magnesium silicon arsenide (100) on a lanthanum gallate (100) substrate, fit 2 by ML-r2SCAN+rVV10 (remark: this method failed a lab check) -> work of separation W_sep 1.48 J/m^2
Co6Ru7Be(14-50) slab (R-3, no. 148) by ML-r²SCAN -> γ_surf 2.48 J/m^2
cesium fluoride (100) on a sodium azide (01-12) substrate by ML-r2SCAN+rVV10 (remark: this method failed a lab check) -> work of separation W_sep 0.30 J/m^2
potassium magnesium vanadate (Cmcm, no. 63) by ML-r²SCAN -> electronic part of the relative permittivity (εel) 3.18
GeAs2Se4 (R-3m, no. 166), aluminum-for-germanium substitution by an ML model of the study of a defect (r2SCAN+rVV10, against HSE06's band edges) (remark: further charges may be stable) -> defect formation energy for a midgap Fermi level, minimized over the allowed atomic chemical potentials 0.19 eV
BaLi2SnSe4 (I222), Li vacancy by ML-HSE (remark: further charges may be stable) -> acceptor ionization energy (0/-1) 0.40 eV
platinum ditelluride/4H-SiC(0001) interface by ML-r2SCAN with HSE06 band edges (remark: this method failed a lab check) -> electron Schottky barrier 0.93 eV
Li2C2O4·10H2O (P-1), (01-1) surface, from the bulk band edges by ML-HSE -> ionization potential (IP) 6.83 eV
melt-quenched amorphous silicon aluminum oxynitride (Al/(Si+Al) = 0.2, N/(N+O) = 0.44) by ML-r²SCAN (remark: a learned potential made the glass) -> dielectric constant κ (static) 6.71
EuHBr (Pnma) by ML-HSE -> electronic part of the relative permittivity (εel) 4.25
LaPtY(0001) slab (P-3m1, no. 164) by ML-r²SCAN -> E_ads of OOH (r2SCAN) 1.37 eV
Sr2Al2Ag7PdPt (Cmmm, no. 65) by ML-r²SCAN -> bare plasma frequency ωpl 4.55 eV
NaLaPt2O6(010) slab (Pmc21, no. 26) by ML-r²SCAN -> γ_surf 1.50 J/m^2
lithium sulfide (110) on a platinum monogermanide (101) substrate by ML-r2SCAN+rVV10 (remark: this method failed a lab check) -> work of separation W_sep 1.04 J/m^2
Li8FeSn7F24 (C2/c, no. 15) by ML-HSE -> electronic part of the relative permittivity (εel) 2.71
Cs4Cd3F10 (I4/mmm, no. 139), tellurium-for-fluorine substitution, growth conditions most conducive to defect formation by ML-r2SCAN with HSE06 band edges (remark: further charges may be stable) -> defect formation enthalpy with the Fermi energy at midgap 2.60 eV